# Output of a DFT surrogate for possibly hypothetical materials (not calculations)

ML-DFT (r2SCAN) run on ScCo6As4 (P-6m2) finished: plasma frequency = 1.56 eV
ML-r2SCAN with HSE06's shift run on As14Sb27Se59 glass (remark: a learned potential made the glass; this method failed a lab check) finished: estimated Tauc gap = 1.39 eV
ML-DFT (r2SCAN) run on fcc Pt, dilute solid solution of palladium finished: heat of solution from its element = -0.21 eV
an ML model of the study of a defect (r2SCAN, against HSE06's band edges, with one trapped carrier's self-interaction removed) run on Sc2Ge2O7 (No. 12), Li_Sc defect (remark: further charges may be stable) finished: defect's formation energy in mid-gap, under the growth that favours it = 1.21 eV
ML-DFT (r2SCAN) run on a-SiO2/a-HfO2 interface with Sc–Ta oxide interlayer (cation ratio 50:50) (remark: a learned potential made the glass; this method failed a lab check; the HfO2 is largely crystalline) finished: threshold shift = -0.094 V
ML-DFT (r2SCAN) run on Zr6FeAl2 deposited on germanium(001) finished: interface energy = -0.45 J/m²
ML-r2SCAN and r2SCAN+rVV10 run on GeSi2P4 (No. 121) finished: static dielectric constant = 13.0
ML-DFT (r2SCAN) run on Na4Al3Ge3O12Cl sodalite(100) surface finished: ionization potential = 6.16 eV
ML-DFT (r2SCAN) run on B0.58Si0.24Al0.18O1.62 glass (remark: a learned potential made the glass) finished: static dielectric constant = 3.98
ML-DFT (r2SCAN) run on Ba6NbB3As2O18 (No. 164) finished: static dielectric constant = 17.4
ML-hybrid DFT (HSE06) run on HgC3PH4Cl2 (No. 2) finished: estimated band gap = 3.91 eV
an ML model of a learned potential run on Ta0.61Si0.39OxNy glass (N/(N+O) = 0.11) finished: density = 5.23 g/cm³
ML-hybrid DFT (HSE06) run on Si2Co2Se6 (No. 148) finished: electronic permittivity = 8.8
ML-DFT (r2SCAN) run on Pt5Cu4(001) surface (No. 139) finished: work function = 5.28 eV
ML-hybrid DFT (HSE06) run on Rb2S2 (No. 189), N_S defect (remark: further charges may be stable) finished: transition level above valence band (0/-1) = 2.39 eV
ML-DFT (r2SCAN) run on Cr2ZnGe (P213), Zn and Cr on each other's sites, charge: 0 finished: energy to exchange two nearby atoms = 0.65 eV
ML-DFT (r2SCAN) run on Y5O4(TeO3)2Br3 (No. 12) finished: estimated band gap = 3.85 eV
ML-DFT-PBEsol run on Fe2CrGa (No. 225) finished: resistivity at 300 K = 40.9 μΩ cm
ML-DFT (r2SCAN) run on TaNbIrPt (No. 47) finished: formation energy = -0.67 eV/atom
ML-r2SCAN0 run on ordered BaZnSi1.5Ge0.5O6 (No. 81) (remark: without LO-TO splitting) finished: highest zone-center phonon = 1058 cm-1
ML-hybrid DFT (HSE06) run on GeO2 (No. 29), Ge_i defect (remark: further charges may be stable) finished: transition level above valence band (+1/0) = 4.14 eV
ML-DFT (r2SCAN) run on Ni in Ir at 450 K finished: free energy of segregation to grain boundaries = -0.23 eV
ML-HSE06+SOC run on GaAs0.125P0.625Sb0.25/Si0.75Ge0.25 on Si(001) (remark: this method failed a lab check) finished: electron barrier from the first layer into the second = -0.34 eV
ML-r2SCAN+rVV10 run on In27P26As (F-43m) finished: bulk modulus = 70 GPa
ML-r2SCAN+rVV10 run on amorphous Hf59Y41 oxide (remark: a learned potential made the glass) finished: density = 7.78 g/cm³
ML-hybrid DFT (HSE06) run on Cu3NbTe4 (P-43m), interstitial H (remark: further charges may be stable) finished: transition level above valence band (+1/0) = 0.58 eV
ML-DFT (r2SCAN) run on amorphous Ta66Si21Y13 oxide (remark: a learned potential made the glass) finished: formation energy = -3.02 eV/atom
ML-DFT (r2SCAN) run on Zr3PbC (No. 63) finished: plasma frequency = 3.54 eV
an ML model of the study of a defect (r2SCAN, against HSE06's band edges, with one trapped carrier's self-interaction removed) run on Zn3Mo2O9 (No. 11), H_i defect (remark: further charges may be stable) finished: defect's formation energy in mid-gap, under the growth that favours it = 0.54 eV
ML-hybrid DFT (HSE06) run on SrMg2As2 (P-3m1), (10-11) surface, from the bulk band edges finished: ionization potential = 4.00 eV
ML-hybrid DFT (HSE06) run on K2Pt3Se4 (No. 69) finished: estimated band gap = 1.78 eV
ML-DFT (r2SCAN) run on Mg5PaN5 (No. 12) finished: electronic permittivity = 6.35